## Si (111) contacted by Ti3AlC2
ML-DFT (r2SCAN) results
interface energy per unit area: -1.00 J/m2

## Si (110) contacted by Ag3Sn
ML-DFT (r2SCAN) results
interface energy per unit area: 0.84 J/m2

## ZnO (0001) contacted by La
ML-DFT (r2SCAN) results
interface energy per unit area: -7.06 J/m2

## ScH2 on BAs(001)
ML-DFT (r2SCAN) results
interface energy per unit area: 0.32 J/m2

## VN on BeTe(001)
ML-DFT (r2SCAN) results
interface energy per unit area: 0.55 J/m2

## AlGaN2 (10-10) contacted by HfNi2Si2
ML-DFT (r2SCAN) results
interface energy per unit area: 1.26 J/m2

## GaP (001) contacted by Mo
ML-DFT (r2SCAN) results
interface energy per unit area: 1.10 J/m2

## GaAs (001) contacted by ScB2
ML-DFT (r2SCAN) results
interface energy per unit area: 0.86 J/m2

## ZnO (0001) contacted by TiNi2Ga
ML-DFT (r2SCAN) results
interface energy per unit area: -1.30 J/m2

## ZnO (10-10) contacted by ScP
ML-DFT (r2SCAN) results
interface energy per unit area: -1.31 J/m2

## β-Ga2O3 (001) contacted by HfB2
ML-DFT (r2SCAN) results
interface energy per unit area: -0.30 J/m2

## InAlP2 (001) contacted by NbGe2
ML-DFT (r2SCAN) results
interface energy per unit area: 1.04 J/m2

## TiN on 4H-SiC(000-1)
ML-DFT (r2SCAN) results
interface energy per unit area: 1.19 J/m2

## β-Ga2O3 (001) contacted by Ta2Ni
ML-DFT (r2SCAN) results
interface energy per unit area: -0.70 J/m2

## Ge (110) contacted by Cu2Sb
ML-DFT (r2SCAN) results
interface energy per unit area: 0.61 J/m2

## 6H-SiC (0001) contacted by La3Sn7
ML-DFT (r2SCAN) results
interface energy per unit area: 1.53 J/m2